Estimated by a model fitted to DFT

formula  theory  remark  work of separation [J/m²]
AlF3(0001)/ZnF2(101) interface  ML-predicted r²SCAN+rVV10  -  1.27
Bi(01-12)/ScB2(10-11) interface  ML-predicted r²SCAN+rVV10  -  1.64
ScGe(111)/CoGe2(201) interface  ML-predicted r²SCAN+rVV10  -  2.06
Cu2ZnGeTe4(100)/TiCoSb(100) interface  ML-predicted r²SCAN+rVV10  -  1.5
I-42d CuInTe2(110) on Pca21 ZrO2(110)  ML-predicted r²SCAN+rVV10  -  0.63
LuMg(111)/SnSe(100) (Pnma) interface  ML-predicted r²SCAN+rVV10  this method failed a lab check: work of separation  2.22
NbPd3(001)/Cu3Sn(001) interface  ML-predicted r²SCAN+rVV10  -  3.34
Ni3Se2(10-11)/NbAu2(11-20) interface  ML-predicted r²SCAN+rVV10  -  2.13
Ti(0001)/B13C2(0001) interface  ML-predicted r²SCAN+rVV10  -  6.04
Au(111)/BaSnO3(110) interface  ML-predicted r²SCAN+rVV10  this method failed a lab check: work of separation  1.02
Tb(10-11)/TiO2(101) (I4_1/amd) interface  ML-predicted r²SCAN+rVV10  this method failed a lab check: work of separation  2.74
Fm-3m Co2FeAl(110) on P4132 Ta3Al2C(110)  ML-predicted r²SCAN+rVV10  -  3.82